Learned estimates of DFT results for known or invented materials

Q: What does ML-HSEsol give for BaMg8Hg15Cd8S32 in I-4?
A: The predicted band gap is 1.76 eV.